Output of a DFT surrogate for possibly hypothetical materials.

formula	symmetry	case	theory	remark	result
SnZn2AuNa	I4mm, #107	-	ML-r2SCAN meta-GGA	-	ε″ (interband, 5 eV) 3.9
ThZnF6	R-3m, #166	-	ML-r²SCAN with spin–orbit coupling	-	conduction band spin splitting parameter α_c 0.000 eV Å
V2MgSn	I4/mmm	-	ML-r2SCAN meta-GGA	-	700–1350 nm absorption cross section per volume of a sphere in water in the small-particle limit 4.1 μm²/μm³
Au3SnV2La2	I4/mmm, #139	-	ML-r2SCAN meta-GGA	-	ε″ (interband, 5 eV) 7.7
K2RbCsOI2	I4mm, #107	-	ML-r²SCAN+rVV10	-	CB1–CB2 separation 0.8 eV
CuAgBa2S2F2	P-4m2, #115	-	ML-r2SCAN meta-GGA	-	electron eff. mass (ab plane) 0.3 m_e
InTl2NaCl4	P2/m, #10	-	ML-r²SCAN with spin–orbit coupling	-	conduction-band spin splitting 0 meV
Zn3Rh4Y	R-3m, #166	-	ML-r2SCAN meta-GGA	-	average acoustic velocity 2.7 km/s
Ag2BaGeTeS3	P1, #1	Pd-for-S substitution (Pd_S), at the allowed chemical potentials that minimize its formation energy	ML-r²SCAN+rVV10 with HSE06 band edges	further charges may be stable	charge-state 0 formation energy (E_F at the VB maximum) 1.3 eV
C20H12FeN8Pt	P-1, #2	-	ML-r²SCAN+rVV10	-	energy offset between the first and second valence bands 0.06 eV
Cu3GeTa2NbO11	C2221, #20	-	ML-r²SCAN+U	-	calculated density 7.2 g/cm³
Fr2Al2Si3O10	I41/amd	-	ML-r2SCAN meta-GGA	-	elastic anisotropy (universal index) 1.1
VRbOF3	Pbam, #55	-	ML-r²SCAN+U	-	splitting between the top valence band and the next same-spin band 0.00 eV
tetragonal Mn2Ca3O7	-	-	ML-r2SCAN meta-GGA	-	Weiss temperature -339 K
Sn4TeS3	Pm, #6	-	ML-r²SCAN+rVV10	-	negative ratio of transverse to axial strain 0.24
GaIn4Pd3	I4/mmm, #139	-	ML-r2SCAN meta-GGA	-	L* (CIELAB colour) 86